These calculated values have been blurred a little, so none is exact

α-Al2O3, nearest-neighbour pair of the Al monovacancy and the F-on-O substitution
functional: approximate HSE06
thermodynamic charge transition level (0/-1) from the valence band: 1.41 eV

wurtzite AlN (space group P63mc), single N vacancy immediately neighbouring Ge on the Al sublattice
functional: approximate HSE06
location of ε(+1/0) above the valence band edge: 3.91 eV

rutile SnO2 (space group P42/mnm), one N atom in place of a host O atom directly beside the Zn-on-Sn substitution
functional: approximate HSE06
transition level above valence band (0/-2): 1.62 eV

monoclinic HfO2, interstitial F atom paired with Ba at a site normally held by Hf at nearest-neighbour distance
functional: approximate HSE06
remark: Ba_Hf–F_i can rearrange into a lower defect
ε(-1/-3) above the valence band maximum: 2.15 eV